monoclinic Cu3Ir7P4 (space group C2/m) by ML-r²SCAN → smallest principal plasma frequency 2.3 eV
monoclinic Hf3PdSb7 (space group P21/m) by ML-r²SCAN → smallest principal plasma frequency 1.5 eV
tetragonal Y2Rh2Ag (space group P4/mbm) by ML-r²SCAN → smallest principal plasma frequency 3.3 eV
monoclinic EuLaAgSe3 (space group P21/m) by ML-r2SCAN+rVV10 → smallest principal plasma frequency 0.3 eV
monoclinic SmAl2Zn3Rh5 (space group C2) by ML-r²SCAN → smallest principal plasma frequency 3.3 eV
monoclinic Co2InBi2 (space group P21/m) by ML-r2SCAN+rVV10 → smallest principal plasma frequency 2.1 eV
Mn4FeCo3 (space group Immm) by ML-r²SCAN → smallest principal plasma frequency 2.1 eV
monoclinic Sc6GeC2S3 (space group C2/m) by ML-r²SCAN → smallest principal plasma frequency 1.6 eV
CaFeP (space group P4/nmm) by ML-r2SCAN+rVV10 → smallest principal plasma frequency 0.7 eV
Ga2Cu2Au (space group C2/m) by ML-r²SCAN → smallest principal plasma frequency 6.3 eV
orthorhombic Pd3AuGa2 (space group Cmmm) by ML-r²SCAN → smallest principal plasma frequency 4.9 eV
orthorhombic HfTi5Al2 (space group Pbam) by ML-r²SCAN → smallest principal plasma frequency 2.1 eV
monoclinic Ca4TiZnPt6 (space group C2/m) by ML-r²SCAN → smallest principal plasma frequency 2.6 eV
orthorhombic RhCuGa2 (space group Cmcm) by ML-r²SCAN → smallest principal plasma frequency 2.8 eV
rhombohedral Mg2Ti3Sn2 (space group R3m) by ML-r²SCAN → smallest principal plasma frequency 1.1 eV
tetragonal ScSnO (space group P4/nmm) by ML-r²SCAN → smallest principal plasma frequency 1.4 eV
monoclinic Fe2Si3Se (space group Pm) by ML-r²SCAN → smallest principal plasma frequency 1.1 eV
GaPt3VSe8 (space group R3m) by ML-r²SCAN → smallest principal plasma frequency 0.5 eV
orthorhombic ScNiSi3 (space group Cmmm) by ML-r²SCAN → smallest principal plasma frequency 2.5 eV
Sr4NiRhN2 (space group I-42d) by ML-r2SCAN+rVV10 → smallest principal plasma frequency 1.1 eV
hexagonal SnCo6I4 (space group P-6m2) by ML-r²SCAN → smallest principal plasma frequency 0.4 eV
Fe4AlC2Se (space group P-6m2) by ML-r²SCAN → smallest principal plasma frequency 1.2 eV
hexagonal Hf7SnBi3 (space group P-62m) by ML-r²SCAN → smallest principal plasma frequency 1.7 eV
Pt2In (space group Pnma) by ML-r²SCAN → smallest principal plasma frequency 3.6 eV
orthorhombic Rb2Rh3As3 (space group Amm2) by ML-r²SCAN → smallest principal plasma frequency 1.1 eV
rhombohedral Co3Sn4 (space group R-3m) by ML-r²SCAN → smallest principal plasma frequency 2.1 eV
orthorhombic La4Pd3Y (space group Pmm2) by ML-r²SCAN → smallest principal plasma frequency 2.5 eV
triclinic Cr3Co2Rh6 (space group P-1) by ML-r²SCAN → smallest principal plasma frequency 2.4 eV
orthorhombic Cr2CoB2 (space group Immm) by ML-r²SCAN → smallest principal plasma frequency 2.3 eV
monoclinic AlY2Mn3 (space group Cm) by ML-r²SCAN → smallest principal plasma frequency 1.2 eV
BaCr2IrGa (space group P4/mmm) by ML-r²SCAN → smallest principal plasma frequency 1.3 eV
orthorhombic MgMoAl (space group Imma) by ML-r²SCAN → smallest principal plasma frequency 3.5 eV